{"compound": "amorphous Cu0.82Co0.12Zr0.06", "method": "ML-DFT-r2SCAN", "remark": "a learned potential made the glass", "volumetric mass density [g cm⁻³]": 8.76}
{"compound": "Ru3Re on amorphous SiO2", "method": "ML-DFT-r2SCAN", "remark": "a learned potential made the glass; this method failed a lab check", "Φ_m,eff [eV]": 4.32}
{"compound": "film of Ti6O (10-10) on KAlF4 (102)", "method": "ML-r2SCAN+rVV10 with HSE06 band edges", "remark": "this method failed a lab check", "Schottky barrier to the conduction band [eV]": 1.90}
{"compound": "(100)-oriented orthorhombic Sb2O3 surface", "space_group": "Pccn", "method": "ML-DFT-r2SCAN", "specific surface energy [J m⁻²]": 0.13}